{"formula": "ZnGe2", "sg": "Pnma, no. 62", "case": "neutral zinc-site vacancy (V_Zn), in the zinc-rich limit", "xc": "ML-r²SCAN", "formation energy [eV]": 0.85}
{"formula": "calcium hafnate (CaHfO3)", "sg": "Pm-3m, no. 221", "case": "neutral oxygen-site vacancy (V_O), in the oxygen-rich limit", "xc": "ML-r²SCAN", "formation energy [eV]": 6.55}